Predictions of a model fitted to DFT (not calculations).

compound & space group & system & method & remark & result \\
\hline
Na2ZrGa2TeO9 & R-3, #148 & at 300 K & ML-r2SCAN & - & phonon thermal conductivity of the isotopically pure crystal 4.0 W/(m K) \\
Ca6N3Br2H & P-3m1, #164 & - & ML-HSE06 & - & predicted band gap Eg 3.39 eV \\
GaAs/InAs0.3125P0.6875 on GaAs(001) & - & - & ML-HSE06 + spin-orbit coupling & this method failed a lab check & valence band offset of GaAs with respect to InAs0.3125P0.6875 0.04 eV \\
Be2SeS & P3m1 & Li on Be's site & ML-HSE06 & further charges may be stable & acceptor ionization energy (0/1-) 0.25 eV \\
bcc Mo & - & Pt at infinite dilution & ML-r2SCAN & - & ΔH_sol (elemental solute reference) 0.33 eV \\
La6Mn6Zn45Cu2 & P1 & - & ML-r2SCAN & - & shear elastic modulus 43.5 GPa \\
YMo2FeO9 & C2/c & interstitial H & ML-r2SCAN with HSE06 band edges & further charges may be stable & (1+/0) charge transition level above the VBM 3.02 eV \\
tetragonal LaOF(001) on cubic Si(100), fit 4 & - & - & ML-r2SCAN+rVV10 with HSE06 band edges & - & valence band offset of LaOF with respect to Si -3.28 eV \\
orthorhombic CaTiO3(001) on tetragonal CuGaS2(110), fit 2 & - & - & ML-r2SCAN+rVV10 with HSE06 band edges & - & valence band offset of CaTiO3 with respect to CuGaS2 -2.85 eV \\
monoclinic TaTe2(20-1)/TiO2(101) [I41/amd] & - & - & ML-r2SCAN+rVV10 & this method failed a lab check & ideal work of separation 0.30 J m⁻² \\
ordered Th2Sn0.25Ge0.75Os(11-20) slab & P3, #143 & - & an ML model of the study of adsorption in HSE06+D4 (starting from r2SCAN+rVV10's structures) & - & adsorption energy E_ads of CO calculated using HSE06 with the D4 dispersion correction -2.59 eV \\
Mn–C–N glass (72 at.% Mn, 17 at.% C and 11 at.% N, ρ = 2.615 g/cm³) & - & - & ML-r2SCAN+rVV10 & a learned potential made the glass & formation energy E_f 0.19 eV per atom \\
Ba(110) on CaF2(111) & - & - & ML-r2SCAN+rVV10 with HSE06 band edges & - & n-SBH 1.46 eV \\
iron gold germanide FeAu7Ge2 & I4/mmm, #139 & (105) slab & ML-r2SCAN & - & surface energy 0.75 J m⁻² \\
MgTi2W & P4/mmm & - & ML-r2SCAN & - & predicted band gap Eg 0.00 eV \\
MgZn2-type TmRe2 & - & paired Re-on-Tm and Tm-on-Re antisites, charge: 0 & ML-r2SCAN & - & energy cost of swapping two nearby atoms 4.24 eV \\
Mg2TaPd8 & R-3 & - & ML-r2SCAN & - & unscreened plasma frequency 3.23 eV \\
Sr-Au-In compound SrAu6In3 & P1, #1 & - & ML-r2SCAN & - & predicted band gap Eg 0.00 eV \\
barium rhodium niobium selenide BaRhNbSe6 & P-1, #2 & - & ML-r2SCAN & - & conduction-band effective mass 1.57 mₑ \\
BeZnTe2S2(101) slab & Amm2, #38 & - & ML-r2SCAN & - & surface energy 0.24 J m⁻² \\
lanthanum ruthenium nickel silicide LaRuNiSi2 & P4/n, #85 & - & ML-r2SCAN & - & compression modulus 130 GPa \\
Hf(BH4)4 & P-43m, #215 & - & ML-r2SCAN+rVV10 & - & mh 2.34 mₑ \\
zinc tungsten oxide Zn2WO5 & Cmcm, #63 & (130) slab, from the bulk band edges & ML-HSE06 & - & valence band maximum below the vacuum level 7.89 eV \\
protactinium niobium aluminum oxide PaNbAl2O8 & Cc, #9 & - & ML-r2SCANh & - & high-frequency dielectric constant 4.32 \\
monolayer GaTe on Bi(0001) & - & - & ML-r2SCAN+rVV10 & - & work of separation without relaxation 0.23 J m⁻² \\
silver tungsten selenide Ag2WSe4 & I-42m, #121 & - & ML-r2SCAN and r2SCAN+rVV10 & - & static k value 7.3 \\
GaMgRhSn2 & P4/nmm & - & ML-r2SCAN & - & compression modulus 79 GPa \\
monolayer α-In2Se3 (tetrahedral In down) on Co(0001) & - & - & ML-r2SCAN+rVV10 with HSE06 band edges & this method failed a lab check & n-SBH 0.14 eV \\
C11H13N2O2PS & P-1 & - & ML-HSE06 & - & predicted band gap Eg 3.98 eV \\
tetragonal W2B(001)/orthorhombic Cs2Se3(010) & - & - & ML-r2SCAN+rVV10 & this method failed a lab check & ideal work of separation 1.93 J m⁻² \\
MgHfVN3 & P21/m & (001) surface & ML-PBEsol & - & E_vac − EF 3.27 eV \\
yttrium rhodium germanide Y3Rh4Ge13 & Pm-3n, #223 & (110) slab & ML-r2SCAN & - & E_vac − EF 4.10 eV \\